K3Na3Ac3Ta2NbO15 (space group P1, no. 1), at 300 K; ML-r2SCAN; lattice thermal conductivity without isotope scattering: 1.47 W/m·K
ZnHgSe2 (space group Pmn2_1, no. 31); ML-r2SCAN; r2SCAN-BTE orientationally averaged lattice thermal conductivity at 300 K in the isotopically pure limit: 0.98 W/m·K
Cs2SrGeTe4 (space group P4/nbm, no. 125); ML-r2SCAN+rVV10; r2SCAN-BTE orientationally averaged lattice thermal conductivity at 300 K in the isotopically pure limit: 0.63 W/m·K
MgNbOsGa (space group R32, no. 155); ML-r2SCAN+rVV10; r2SCAN-BTE orientationally averaged lattice thermal conductivity at 300 K in the isotopically pure limit: 9.1 W/m·K
CaMnFeO4 (space group P-6, no. 174), at 300 K; ML-r2SCAN+U; lattice thermal conductivity without isotope scattering: 6.8 W/m·K
Mg2In4Fe2NiO13 (space group P2_1/m, no. 11), at 300 K; ML-r2SCAN+U; lattice thermal conductivity without isotope scattering: 4.2 W/m·K
MgZnOS (space group P6_3mc, no. 186), at 300 K; ML-r2SCAN; lattice thermal conductivity without isotope scattering: 20.3 W/m·K
CsNi(CO3)F (space group C2, no. 5); ML-r2SCAN; r2SCAN-BTE orientationally averaged lattice thermal conductivity at 300 K in the isotopically pure limit: 1.52 W/m·K
SrMg(TeO3)2 (space group Pnma, no. 62), temperature: 300; ML-r2SCAN; r2SCAN-BTE orientationally averaged lattice thermal conductivity at 300 K in the isotopically pure limit: 1.41 W/m·K
apatite-type Sr5(PO4)3Cl, at 300 K; ML-r2SCAN; lattice thermal conductivity without isotope scattering: 1.30 W/m·K
RbAu(N3)4 (space group C2/c, no. 15), temperature: 300; ML-r2SCAN; r2SCAN-BTE orientationally averaged lattice thermal conductivity at 300 K in the isotopically pure limit: 0.76 W/m·K
C9H10O4 (space group P-1, no. 2); ML-r2SCAN; r2SCAN-BTE orientationally averaged lattice thermal conductivity at 300 K in the isotopically pure limit: 1.60 W/m·K